Estimated by a model fitted to DFT

estimated HSE06 gives I at a site normally held by O and one Fe atom in place of a host Hf atom side by side in monoclinic HfO2 a binding energy for E_F pinned at the host's own trapped hole's level of 0.91 eV.
ML-HSE06 predicts that the Hf_Al-P_Al pair in θ-Al2O3 (space group C2/m) has a binding energy (Fermi level at mid-gap) of -0.83 eV.
ML-HSE06 predicts that O substituting for Si paired with a single B atom replacing C at nearest-neighbour distance in 4H-SiC has a binding energy (positive if they attract) (B_C(-1) + O_Si(0) → B_C–O_Si(-1)) of 1.49 eV.